Surrogate-model predictions

estimated r2SCAN+rVV10 predicts that the Os(10-10) [P63/mmc]/TiSi2(021) [Cmcm] interface has a W_sep of 4.5 J/m².
estimated r2SCAN+rVV10 gives the AuSn(10-11) [P63/mmc]/V3B4(001) [Immm] interface a W_sep of 3 J/m².
estimated r2SCAN+rVV10 predicts that R-3m KTbS2(0001) on P-3m1 La2O3(01-11) has a W_sep of 0.3 J/m².
estimated r2SCAN+rVV10 gives the ZrRu(100) [Pm-3m]/Nd(0001) [P63/mmc] interface a W_sep of 3.7 J/m².
estimated r2SCAN+rVV10 gives the TaO2(101) [P42/mnm]/HfO2(210) [Pca21] interface (remark: this method failed a lab check: work of separation) a W_sep of 2.3 J/m².
estimated r2SCAN+rVV10 gives the NdS(100) [Fm-3m]/Co(10-10) [P63/mmc] interface a W_sep of 2.1 J/m².
estimated r2SCAN+rVV10 gives the LaPt2(110) [Fd-3m]/V3B2(100) [P4/mbm] interface a W_sep of 3.7 J/m².
estimated r2SCAN+rVV10 predicts that the Co2FeAl(111) [Fm-3m]/KMgF3(100) [Pm-3m] interface (remark: this method failed a lab check: work of separation) has a W_sep of 0.5 J/m².
estimated r2SCAN+rVV10 gives the LaSn3(110) [Pm-3m]/Nb2B3(010) [Cmcm] interface a W_sep of 2.8 J/m².
estimated r2SCAN+rVV10 predicts that Ni(001) in contact with ZnGa2O4(001) (spinel type) (remark: this method failed a lab check: a work of adhesion's change between two substrates) has a W_sep of 1.7 J/m².
estimated r2SCAN+rVV10 predicts that Pm-3m Ti3InN(100) on Fm-3m TbAs(100) has a W_sep of 2.8 J/m².
estimated r2SCAN+rVV10 predicts that the Li2Te(110) [Fm-3m]/CaPtF6(01-12) [R-3] interface has a W_sep of 0.7 J/m².
estimated r2SCAN+rVV10 predicts that Mg(0001) in contact with BaO(110) (rock salt type) (remark: this method failed a lab check: a work of adhesion's change between two substrates) has a W_sep of 1.1 J/m².
estimated r2SCAN+rVV10 predicts that CuPd(110) in contact with Al2O3(100) (β-gallia structure) (remark: this method failed a lab check: a work of adhesion's change between two substrates) has a W_sep of 0.8 J/m².
estimated r2SCAN+rVV10 gives the PbI2(0001) [P63mc]/MoSe2(0001) [P63/mmc] interface a W_sep of 0.2 J/m².
estimated r2SCAN+rVV10 gives P63/mmc PdTe(0001) on Pnma TlAgTe(001) (remark: this method failed a lab check: work of separation) a W_sep of 1.1 J/m².
estimated r2SCAN+rVV10 predicts that P4/mmm CuAu(101) on Fm-3m NaBr(100) (remark: this method failed a lab check: work of separation) has a W_sep of 0.5 J/m².
estimated r2SCAN+rVV10 predicts that the V3Sn(110) [Pm-3n]/AlAs(110) [F-43m] interface (remark: this method failed a lab check: work of separation) has a W_sep of 3.2 J/m².
estimated r2SCAN+rVV10 predicts that the CaAg(001) [Cmcm]/YPd3(100) [Pm-3m] interface has a W_sep of 2.9 J/m².
estimated r2SCAN+rVV10 predicts that the RhTe(10-11) [P63/mmc]/LaH2(111) [Fm-3m] interface has a W_sep of 1.7 J/m².
estimated r2SCAN+rVV10 gives the NdN(100) [Fm-3m]/Gd3GaO6(110) [Cmc21] interface a W_sep of 1.4 J/m².
estimated r2SCAN+rVV10 predicts that C2/m Pt3Si(10-1) on Pm-3m MgPd(110) has a W_sep of 3 J/m².
estimated r2SCAN+rVV10 gives P-3m1 AgScSe2(0001) on P21/m PbTi3O7(001) a W_sep of 0.9 J/m².
estimated r2SCAN+rVV10 predicts that the MoGe2(101) [Pnma]/NaN3(01-12) [R-3m] interface (remark: this method failed a lab check: work of separation) has a W_sep of 0.8 J/m².